Estimates, from a fitted model

For each compound: ML-estimated atomic volume [Å³]; ML-estimated heat conductivity [W/(m K)]; ML-estimated Debye temperature Θ_D [kelvins]
Pr₂Mg₅Pb, 25.9 13 253
Sr₂YbSnO₆, 13.80 3.4 428
LiCa₂Mo₂O₁₀H₃, 12.00 2.0 391
CsMgBr₃, 33.1 0.57 137
H₉PdC₅I₂N₃, 13.67 1.9 199
ZnH₈Se₄HgCl₄, 18.70 0.80 156
NaZnC₃N₃O₃, 14.19 2.0 291
Sn0.75Ge0.25Te2, 32.7 0.75 160
Y₃AlN, 21.4 21 423
RbC₂S₂N₈H₃, 13.73 1.7 242
AlBe₂, 10.84 110 817
Ba₂Eu(CuO₂)₃, 14.79 2.7 331
BaTi(NbO₄)₂, 13.72 1.6 434
SiRuW, 13.67 10 417
Al₂Te₅.₈₅H₁₃Se₀.₁₅N₇OF₅, 13.33 1.3 249
MgCr₂S₂O₁₀, 11.39 3.9 556
AgH₆Ge₅N₃O₂, 13.59 1.8 266
YbRhAu, 18.20 18 199
RbSbCl4O, 27.9 0.65 144
PrNbO4, 13.57 2.8 391
SiFeAgO₄, 11.51 2.4 435
Cs2Fe2B2O7, 16.37 3.0 296
NaCsZnS2, 25.8 1.0 235
AuI₃, 37.5 0.71 104
PrScSe₂O, 20.8 1.7 282
Bi₃Ho(FeO₃)₄, 12.46 2.4 367
Na₂In₂As₃, 25.3 1.6 214
MgH₈C₂O₈ (P3₁21), 9.44 1.4 397
KLuC₈O₈, 12.78 2.9 331
BP2C3H11O6, 9.41 1.7 339
Ni₂Zn₃Si, 12.85 40 388
H₂CaGeBr₀.₀₅Cl₀.₉₅O, 16.14 1.4 300